Formula  Space group  Functional  Estimated band gap [eV]
InLa2Se4  Pnma  ML-r²SCAN+rVV10  0.15
Hg9AuPd6Te2  P-4m2  ML-r²SCAN+rVV10  0.00
Al9Ca4SiGeP  I4/mmm  ML-r2SCAN meta-GGA  0.00
AuNb3Ta4  Pmmm  ML-DFT (PBEsol)  0.00
La7Mg9Sn11Ir3Ru8  I4/mmm  ML-r²SCAN+rVV10  0.00
Mg2PtBa  P2_1/m  ML-r2SCAN meta-GGA  0.00
ZnCdOS  Cmc2_1  ML-r2SCAN meta-GGA  1.05
Sn4La5Ca5Te4  Cmcm  ML-r²SCAN+rVV10  0.00
Ru5NiAu4  P4/mmm  ML-r2SCAN meta-GGA  0.00
KGa4CdB2  I-42m  ML-r2SCAN meta-GGA  0.00
Ba24P15SbSe64  R3m  ML-r2SCAN meta-GGA  1.44
MgSr3O  Pm-3m  ML-r2SCAN meta-GGA  0.00